Compound & Method & Remark & Predicted Tauc gap [eV] \\
\hline
non-crystalline Sr39.2Bi8.6O52.2 & ML-r2SCAN with HSE06's shift & a learned potential made the glass; this method failed a lab check & 3.09 \\
non-crystalline Mg26.1Zr16O58 & ML-r2SCAN with HSE06's shift & a learned potential made the glass; this method failed a lab check & 5.27 \\
amorphous Al51Ba49 oxide & ML-r2SCAN with HSE06's shift & a learned potential made the glass; this method failed a lab check & 4.86 \\
amorphous P49Zr34Si10Hf7 oxynitride with 46% N & ML-r2SCAN with HSE06's shift & a learned potential made the glass; this method failed a lab check & 3.70 \\
amorphous As50Ge27Te23 & ML-r2SCAN with HSE06's shift & a learned potential made the glass; this method failed a lab check & 0.55 \\
amorphous barium-zirconium-indium (47 at.% Ba, 36 at.% Zr and 17 at.% In) & ML-r2SCAN with HSE06's shift & a learned potential made the glass; this method failed a lab check & 1.96 \\
amorphous As27Ge19Te54 & ML-r2SCAN with HSE06's shift & a learned potential made the glass; this method failed a lab check & 0.67 \\
non-crystalline Si32.2B1.3O66.4 & ML-r2SCAN with HSE06's shift & a learned potential made the glass; this method failed a lab check & 8.13 \\
non-crystalline La18.8Si15.5Al2.6O63.1 & ML-r2SCAN with HSE06's shift & a learned potential made the glass; this method failed a lab check & 6.17 \\
amorphous In64Zn18Cu18 oxide & ML-r2SCAN with HSE06's shift & a learned potential made the glass; this method failed a lab check & 2.03 \\
non-crystalline Si24.6Al7.9Ca3.2O64.3 & ML-r2SCAN with HSE06's shift & a learned potential made the glass; this method failed a lab check & 6.90 \\
amorphous P oxynitride with 10% N & ML-r2SCAN with HSE06's shift & a learned potential made the glass; this method failed a lab check & 6.61 \\
non-crystalline Sn16.3In9.9Si7.1B2.1O64.7 & ML-r2SCAN with HSE06's shift & a learned potential made the glass; this method failed a lab check & 2.81 \\
non-crystalline Al25.2Ti14.2O49.7N10.9 & ML-r2SCAN with HSE06's shift & a learned potential made the glass; this method failed a lab check & 3.77 \\
non-crystalline Zr20.7Ba10.7Si5.5O63.1 & ML-r2SCAN with HSE06's shift & a learned potential made the glass; this method failed a lab check & 5.36 \\
amorphous Se74Ga26 oxide & ML-r2SCAN with HSE06's shift & a learned potential made the glass; this method failed a lab check & 4.47 \\